Predictions of a model fitted to DFT for real and hypothetical materials (not first-principles results).

crystal; method; remark; work of separation [J/m²]
AgBr (100) on tetragonal MoO2 (100); ML-r2SCAN+rVV10; this method failed a lab check; 0.35
Cs (110) on cubic TaN (100); ML-r2SCAN+rVV10; this method failed a lab check; 0.44
Fd-3m Ti2C(111) on F-43m AlSb(100); ML-r2SCAN+rVV10; this method failed a lab check; 3.08
TiW (110) [bcc (110)] on monoclinic Ga2O3 (100); ML-r2SCAN+rVV10; this method failed a lab check; 2.30